A fitted model's guesses for materials that may not exist (not simulated directly).

an ML model of a learned potential gives As–Te glass (20 at.% As and 80 at.% Te) a mass density ρ_m of 5.68 g/cc.
an ML model of a learned potential gives Ga0.13Sb0.14Te0.2Se0.53 glass a mass density ρ_m of 5.10 g/cc.
an ML model of a learned potential predicts that amorphous Ge32As25S43 has a mass density ρ_m of 3.57 g/cc.
an ML model of a learned potential predicts that Ga0.14As0.35Te0.24S0.27 glass has a mass density ρ_m of 4.40 g/cc.
an ML model of a learned potential gives Ga0.08Ge0.08Te0.84 glass a mass density ρ_m of 5.53 g/cc.
an ML model of a learned potential gives Si0.04As0.07Se0.45S0.44 glass a mass density ρ_m of 3.06 g/cc.
an ML model of a learned potential gives Al0.68Si0.24Mg0.08O1.58 glass a mass density ρ_m of 2.74 g/cc.
an ML model of a learned potential gives amorphous Se71La15Al14 oxide a mass density ρ_m of 3.91 g/cc.